Estimates for ideal, clean interfaces

{"compound": "bcc W(110) covered by Co2MnGa(110)", "method": "ML-r²SCAN+rVV10", "work of separation (WoS) [J/m^2]": 5.19}
{"compound": "PaOBr3(10-1) covered by RbNdS2(10-11)", "method": "ML-r²SCAN+rVV10", "work of separation (WoS) [J/m^2]": 0.4}
{"compound": "Co(0001) in contact with TiAl-terminated Ti3AlC(001)", "method": "ML-r²SCAN+rVV10", "remark": "this method has passed no lab check, and failed one on pairs that react", "interfacial cleavage energy [J/m^2]": 3.69}
{"compound": "Sr4As2O(001) covered by InGaO3(10-12)", "method": "ML-r²SCAN+rVV10", "work of separation (WoS) [J/m^2]": 1.11}
{"compound": "WS2(0001) covered by YCuS2(100)", "method": "ML-r²SCAN+rVV10", "work of separation (WoS) [J/m^2]": 0.24}
{"compound": "Nb3Si2(100) covered by NbSi2(0001)", "method": "ML-r²SCAN+rVV10", "work of separation (WoS) [J/m^2]": 3.7}
{"compound": "W2B(101) covered by ZrSi(001)", "method": "ML-r²SCAN+rVV10", "work of separation (WoS) [J/m^2]": 4.59}
{"compound": "Ru(0001) in contact with Si-terminated CoSi(111)", "method": "ML-r²SCAN+rVV10", "remark": "this method has passed no lab check, and failed one on pairs that react", "interfacial cleavage energy [J/m^2]": 4.35}
{"compound": "ErMg(110) covered by Ti3SiC2(0001)", "method": "ML-r²SCAN+rVV10", "work of separation (WoS) [J/m^2]": 3.49}
{"compound": "HoTl(110) covered by Mo2B(101)", "method": "ML-r²SCAN+rVV10", "work of separation (WoS) [J/m^2]": 3.33}
{"compound": "La2BiO2(103) covered by Os(0001)", "method": "ML-r²SCAN+rVV10", "work of separation (WoS) [J/m^2]": 2.08}
{"compound": "trigonal Pr2O3(0001) covered by BiO2(001)", "method": "ML-r²SCAN+rVV10", "work of separation (WoS) [J/m^2]": 2.35}
{"compound": "RuAl(110) in contact with WO2(100)", "method": "ML-r²SCAN+rVV10", "remark": "this method has passed no lab check, and failed one on pairs that react", "interfacial cleavage energy [J/m^2]": 2.3}
{"compound": "AlF3(01-12) covered by Ti(0001)", "method": "ML-r²SCAN+rVV10", "remark": "this method failed a lab check: work of separation", "work of separation (WoS) [J/m^2]": 1.29}
{"compound": "Co2MnSi(111) covered by Ta2C(10-10)", "method": "ML-r²SCAN+rVV10", "work of separation (WoS) [J/m^2]": 5.17}
{"compound": "Fdd2 PtF4(010) on R-3c IrF3(01-12)", "method": "ML-r²SCAN+rVV10", "work of separation (WoS) [J/m^2]": 1.35}